Rough figures, taken from calculations and perturbed at random

At the approximate HSE06 level, a missing Ga atom beside substitutional Zn on the Ga sublattice in β-Ga2O3 (remark: Zn_Ga–v_Ga(+1) can rearrange into a lower defect; the host may rearrange around Zn_Ga–v_Ga(+1); Zn_Ga–v_Ga can rearrange into a lower defect) shows a transition level above valence band (+1/0) of 1.53 eV.
According to approximate HSE06, substitutional Si on the Hf sublattice next to W substituting for Hf in monoclinic HfO2 has a binding energy for Si_Hf(0) + W_Hf(0) → Si_Hf–W_Hf(0) of 0.33 eV.
At the approximate HSE06 level, the B_C-P_Si complex in 4H-SiC shows an energy released by the reaction B_C(0) + P_Si(+1) → B_C–P_Si(+1) of 0.35 eV.
According to approximate r2SCAN, the -1 state of vacancy-mediated Al_Si (V_Si partner) in Si (diamond-cubic) (remark: In r2SCAN, at the lowest form, the triplet lies only +0.06 eV from the closed shell before it relaxes, and it has a path only in the smaller cell) has an energy barrier for diffusion (excluding formation) (in all three dimensions) of 1.6 eV.